Surrogate-model predictions

formula & space group & system & theory & binding energy (positive if they attract) (Lu_Hf(-1) + Si_O(+6) → Lu_Hf–Si_O(+5)) [eV] \\
\hline
monoclinic HfO2 & P21/c & Lu on Hf's site next to Si on O's site & surrogate HSE06 & 1.69 \\